Predictions of a model fitted to DFT.

Task: estimate the ML-r2SCAN result for Ca in Ru at 900 K.
Answer: Gibbs energy of GB segregation -1.1 eV

Task: estimate the ML-r2SCAN+rVV10 result for cubic SrS(100) on a tetragonal Y2Ge2O7(001) substrate (remark: this method failed a lab check).
Answer: work of separation W_sep 0.9 J/m^2